Machine-learning estimates, not calculations

ML-predicted HSE06 predicts that Br on the Si site next to interstitial F in zinc-blende SiGe (F-43m) (an ordered alloy) (remark: shallow levels aren't counted) has a E(+2/0) − E_VBM of 0.48 eV.
ML-estimated HSE06 predicts that a missing Si atom beside Hf in place of one Si atom in beta-Si3N4 (P63/m) (remark: shallow levels aren't counted) has a -3/-4 level relative to the VBM of 3.27 eV.
estimated HSE06 predicts that an extra, interstitial iron atom beside calcium in place of one gallium atom in β-Ga2O3 (remark: shallow levels aren't counted) has a transition level above valence band (+1/0) of 2.56 eV.
ML-estimated HSE06 predicts that an extra, interstitial oxygen atom beside phosphorus substituting for oxygen in rhombohedral perovskite LaAlO3 (remark: shallow levels aren't counted) has an energy of the +3/+1 transition above the valence band top of 2.19 eV.
surrogate HSE06 gives the Ge_B-Sb_B pair in h-BN (P63/mmc) (remark: shallow levels aren't counted) a ε(+1/0) above the valence band maximum of 3.21 eV.
ML-estimated HSE06 gives Zn at a site normally held by Al paired with As substituting for O at nearest-neighbour distance in α-Al2O3 (remark: shallow levels aren't counted) a location of ε(+1/0) above the valence band edge of 2.36 eV.
ML-estimated HSE06 predicts that the Ti_Zr-K_i complex in HfZrO4 (Pc) (an ordered alloy) (remark: shallow levels aren't counted) has a ε(+1/0) above the valence band maximum of 3.52 eV.
surrogate HSE06 predicts that the first-neighbour pair formed by a vacancy left by a missing O atom and a single Fe interstitial in monoclinic ZrO2 (remark: shallow levels aren't counted) has a position of the +4/+3 level above the VBM of 1.94 eV.
ML-predicted HSE06 predicts that Ti on Si's site next to interstitial Fe in orthorhombic Si2N2O (remark: shallow levels aren't counted) has a ε(0/-1) referenced to the valence band edge of 4.56 eV.
ML-HSE06 predicts that a single Co interstitial immediately neighbouring one Sc atom in place of a host Ga atom in wurtzite GaN (remark: shallow levels aren't counted) has a thermodynamic +3/+2 level above the valence band of 0.1 eV.
estimated HSE06 gives a complex of As in place of one Si atom and a Cr interstitial in diamond cubic Si (remark: shallow levels aren't counted) a transition level above valence band (+1/0) of 1.1 eV.
estimated HSE06 predicts that F on Te's site next to Mg on Cd's site in zinc-blende CdTe (F-43m) (remark: shallow levels aren't counted) has a transition level above valence band (+1/-1) of 1.45 eV.
ML-estimated HSE06 gives C on N's site next to P on N's site in wurtzite AlN (remark: shallow levels aren't counted) a transition level above valence band (0/-1) of 2.16 eV.
surrogate HSE06 predicts that Na on Ca's site next to interstitial vanadium (V, which isn't a vacancy) in CaF2 (Fm-3m) (remark: shallow levels aren't counted) has a donor level (+/0) above E_v of 5.94 eV.
ML-HSE06 predicts that Al substituting for Zn paired with a Cl interstitial in ZnTe (F-43m) (remark: shallow levels aren't counted) has a transition level above valence band (+2/0) of 0.16 eV.
ML-predicted HSE06 predicts that the nearest-neighbour configuration of one Ni atom in an interstitial position and Mn substituting for Hf in polar orthorhombic HfO2 (Pca21) (remark: shallow levels aren't counted) has an energy of the +3/+2 transition above the valence band top of 1.15 eV.
surrogate HSE06 predicts that a nearest-neighbor pair of a H interstitial and Lu at a Si site in α-quartz SiO2 (P3221) (remark: shallow levels aren't counted) has a +2/+1 thermodynamic level (from VBM) of 0.01 eV.
ML-HSE06 predicts that Be occupying one Ti site adjacent to the Mo-on-Ti substitution in rutile TiO2 (remark: shallow levels aren't counted) has a transition level above valence band (-1/-2) of 3.04 eV.
ML-HSE06 predicts that Si on the O sublattice directly beside one Ta atom in place of a host Cu atom in Cu2O (Pn-3m) (remark: shallow levels aren't counted) has a thermodynamic +2/+1 level above the valence band of 1.31 eV.
surrogate HSE06 predicts that a complex of C substituting for O and Zr substituting for Mg at nearest-neighbour separation in MgO (Fm-3m) (remark: shallow levels aren't counted) has a +6/+4 charge-state transition energy above the VBM of 0.89 eV.
ML-estimated HSE06 gives a potassium atom at an interstitial site beside magnesium at a silicon site in zircon-type HfSiO4 (remark: shallow levels aren't counted) a ε(+1/-1) − E_V of 1.31 eV.
estimated HSE06 predicts that Zn substituting for Ga as a nearest neighbour of a single Zn vacancy in InGaZnO4 (P2/m) (an ordered alloy) (remark: shallow levels aren't counted) has a +1/0 ionization level above the VBM of 0.76 eV.
ML-HSE06 gives a complex of an extra Be atom between lattice sites and interstitial S at nearest-neighbour separation in zinc-blende ZnS (F-43m) (remark: shallow levels aren't counted) a ε(+2/0) referenced to the valence band edge of 2.03 eV.
surrogate HSE06 gives C on Ge's site next to Te on Ge's site in germanium (remark: shallow levels aren't counted) a +2/+1 thermodynamic level (from VBM) of 0.37 eV.